A fitted model's guesses for known or invented materials (not simulated directly).

Formula & Symmetry & Case & Functional & Remark & Result \\
\hline
NdMnSi$_{2}$ & Cmcm & Mn–Si antisite pair, charge: 0 & ML-DFT (r2SCAN) & - & formation energy of a close antisite pair 1.64 eV \\
Au12H10BeN4O10 & P63mc & - & ML-r2SCAN+rVV10 & - & predicted energy band gap 0.82 eV \\
Ni(001) on VSi-ended V3Si(001) (A15 structure) & - & - & ML-r2SCAN+rVV10 & this method failed a lab check & W$_{sep}$ 4.93 J m-2 \\
MgZrO$_{3}$ & R-3 & - & ML-r2SCAN+rVV10 & - & bulk modulus B 162 GPa \\
F in Cu at 700 K & - & - & ML-DFT (r2SCAN) & - & ΔG$_{seg}$ at grain boundaries -0.92 eV \\
melt-quenched amorphous germanium-arsenic-antimony-tellurium-sulfur (17 at.% Ge, 31 at.% As, 13 at.% Sb, 30 at.% Te and 9 at.% S) & - & - & ML-r2SCAN+D3 & a learned potential made the glass & ΔE$_{form}$ 0.05 eV/atom \\
Sr$_{0.5}$Ca$_{0.5}$HfO$_{3}$/Ba$_{0.5}$Pb$_{0.5}$SnO$_{3}$ on Sr$_{0.5}$Pb$_{0.5}$SnO$_{3}$(001) & - & - & an ML model of a dielectric-dependent hybrid + SOC & this method failed a lab check & CBO (Ba$_{0.5}$Pb$_{0.5}$SnO$_{3}$ − Sr$_{0.5}$Ca$_{0.5}$HfO$_{3}$) -2.93 eV \\
Pa$_{2}$Pd$_{3}$NiAs$_{4}$ & P-4m2 & - & ML-DFT (r2SCAN) & - & bulk modulus B 141 GPa \\
Ta9Ti2NbTe4As2C6 & P21/c & - & ML-DFT (r2SCAN) & - & plasma frequency 2.86 eV \\
ZrSnTeO3 & Cmc21 & - & ML-r2SCAN+rVV10 & - & effective hole mass 0.56 m_0 \\
AgCu$_{2}$AsS$_{4}$ & I-42m & F at an interstitial site (F$_{i}$) & an ML model of the study of a defect (r2SCAN, against HSE06's band edges, with one trapped carrier's self-interaction removed) & further charges may be stable & defect formation energy at mid-gap under the most favorable growth conditions 1.27 eV \\
LaRhGa$_{4}$ & Cmcm & Ga–Rh antisite pair, charge: 0 & ML-DFT (r2SCAN) & - & formation energy of a close antisite pair 0.95 eV \\
BaRu & P-1 & - & ML-DFT (r2SCAN) & - & shear modulus 9.7 GPa \\
YFe3Al2 & P-3m1 & (10-12) surface & ML-RPBE & - & ΔE_N (RPBE) -1.52 eV \\
CoLu$_{2}$O$_{4}$ & Cc & - & ML-r2SCAN+U & - & ΔE$_{f}$ -3.14 eV/atom \\
TbBi$_{3}$Se$_{6}$ & P2$_{1}$/m & - & ML-hybrid DFT (HSE06) & 4f levels left out & predicted energy band gap 1.41 eV \\
Bi$_{2}$SiO$_{5}$ (110)/ZnTe (100) interface, lattice match 2 & - & - & ML-r2SCAN+rVV10 with HSE06 band edges & - & VBO (Bi$_{2}$SiO$_{5}$ − ZnTe) -2.46 eV \\
Ga$_{2}$SiS & I-42d & Mn at the Ga position (Mn$_{Ga}$) & ML-r2SCAN with HSE06 band edges & further charges may be stable & E(0/1-) - E$_{VBM}$ 1.05 eV \\
C$_{6}$H$_{21}$BN$_{3}$P & P-1 & at a temperature of 300 K & ML-DFT (r2SCAN) & - & κ$_{L}$ (isotopically pure) 1.34 W/mK \\
Mg$_{4}$HgSr$_{4}$S$_{9}$ (20-21) & P3m1 & - & ML-DFT (r2SCAN) & - & valence band maximum below the vacuum level 5.01 eV \\
K(110) on AlF3(11−20) (rhombohedral trifluoride structure) & - & - & ML-r2SCAN+rVV10 & this method failed a lab check & W$_{sep}$ 0.52 J m-2 \\
W$_{2}$PoO$_{8}$ & Fd-3m & - & ML-hybrid DFT (HSE06) & - & predicted energy band gap 4.33 eV \\
V$_{3}$Se$_{4}$ & R-3m & neutral vanadium monovacancy (v$_{V}$), V-rich & ML-r2SCAN+rVV10 & - & ΔE$_{f}$ 1.95 eV \\
SrMoO3 & P-1 & (001) surface & ML-DFT (r2SCAN) & - & valence band maximum below the vacuum level 2.93 eV \\